These calculated values have been blurred a little, so none is exact.

If approximate HSE06 hybrid DFT is used for Al on Mg's site next to Sc on Mg's site in MgO (Fm-3m), the resulting E_b (neutral defects, positive if bound) is about 0.21 eV.
Using approximate r2SCAN meta-GGA, we find that the E(solute at interface) − E(solute in bulk GaAs) for P in place of As at the interface of AlAs on GaAs(001) (1.56×10¹⁴ per cm²) is -0.2 eV.
Method: approximate r2SCAN meta-GGA; property: E(solute at interface) − E(solute in bulk GaAs); structure: Bi substituting for As at the Al0.5Ga0.5As/GaAs(001) heterointerface (incorporated dose: 0.78x10^14 at/cm2); value: -0.03 eV.
If approximate r2SCAN meta-GGA is used for a hafnium dopant on an indium site complexed with a nitrogen dopant on an oxygen site in bixbyite In2O3 (Ia-3, No. 206), the resulting E_b ((Hf_In–N_O)^{0} from Hf_In^{+} + N_O^{-}, positive if bound) is about 0.11 eV.
Entry for B for Si in plane 3 (site 1, with 4 Si as neighbours) at a contact of amorphous Ti0.50Si0.50 on Si, sample 26: approximate r2SCAN (Ansatz, on VASP's structure, k points: 4) E_seg (bulk → site) = about -1.2 eV.
